Machine-learning estimates, not calculations

ML-predicted r²SCAN+rVV10 run on technetium(101̄0) grown on Bi₂OS₂(001) (remark: this method failed a lab check: work of separation) finished: ideal work of separation = 2.21 J/m²
ML-predicted r²SCAN+rVV10 run on beryllium telluride (111)A grown on thallium indium disulfide (0001) finished: ideal work of separation = 0.3 J/m²
ML-predicted r²SCAN+rVV10 run on Ca₄Sb₂O(001) grown on trigonal silica(101̄1) finished: ideal work of separation = 1.67 J/m²
ML-predicted r²SCAN+rVV10 run on Mo₂GaC(0001) grown on LaPt₂(111) finished: ideal work of separation = 3.4 J/m²